Surrogate-model predictions

| formula | symmetry | system | method | remark | result |
|---|---|---|---|---|---|
| HfO2 | - | Ru_int carrying total charge 0, monoclinic | ML-estimated HSE06 | - | diffusion barrier 2.66 eV |
| α-Al2O3 | - | nearest-neighbour pair of the Cu_i defect and I at a site normally held by O | ML-HSE06 | - | fixed-charge binding energy (q = +3) -0.35 eV |
| β-Ga2O3 | - | Fe at an interstitial site directly beside the Be-on-Ga substitution | ML-predicted HSE06 | shallow levels aren't counted | energy of the +1/0 transition below the conduction band bottom 1.43 eV |
| α-quartz SiO2 | - | complex of O at an interstitial site and one Al atom in place of a host Si atom at nearest-neighbour separation | estimated HSE06 | - | binding energy (positive if they attract) (Al_Si(-1) + O_i(-2) → Al_Si–O_i(-3)) -1.47 eV |
| wurtzite GaN | P63mc | Mg substituting for Ga as a nearest neighbour of an interstitial K atom | ML-predicted HSE06 | - | binding energy evaluated at the valence band's top 0.54 eV |
| β-Si3N4 | - | 1NN complex of Ga substituting for Si with Y substituting for Si | ML-predicted HSE06 | shallow levels aren't counted | (+1/0) level measured from the valence band maximum 0.15 eV |
| HfZrO4 | Pc | La atom occupying a Hf site next to interstitial Co, an ordered alloy | surrogate HSE06 | - | binding energy (attraction positive) for La_Hf(-1) + Co_i(+1) → La_Hf–Co_i(0) 0.39 eV |
| cubic Sc2O3 | Ia-3 | complex of Be occupying one Sc site and the Cl_O substitutional defect at nearest-neighbour separation | ML-HSE06 | - | binding energy (positive if they attract) (Be_Sc(-1) + Cl_O(0) → Be_Sc–Cl_O(-1)) 1.5 eV |